Estimated by a model fitted to DFT

surrogate r2SCAN+rVV10 gives cubic C(110) covered by YB12(110) (remark: this method failed a lab check: work of separation) an ideal work of separation (W_sep) of 5.53 J m⁻². surrogate r2SCAN+rVV10 predicts that Si(100) covered by KTaO3(110) has an ideal work of separation (W_sep) of 2.01 J m⁻². surrogate r2SCAN+rVV10 gives WC(10-10) covered by BaMoO3(100) an ideal work of separation (W_sep) of 3.16 J m⁻². surrogate r2SCAN+rVV10 gives Cu3Au(100) covered by CoSn(0001) an ideal work of separation (W_sep) of 3.4 J m⁻². surrogate r2SCAN+rVV10 gives body-centered cubic W(111) covered by Fe(110) an ideal work of separation (W_sep) of 4.85 J m⁻². surrogate r2SCAN+rVV10 gives PbS(111) covered by TiAlN2(110) [rock salt (100)] (remark: this method failed a lab check: work of separation) an ideal work of separation (W_sep) of 0.56 J m⁻². surrogate r2SCAN+rVV10 gives La2SiO5(010) covered by Mg(0001) (remark: this method failed a lab check: work of separation) an ideal work of separation (W_sep) of 0.85 J m⁻². surrogate r2SCAN+rVV10 gives the Sr(111)/LiNbO3(11−20) interface (remark: this method failed a lab check: a work of adhesion's change between two substrates) a separation work of 1.51 J m⁻².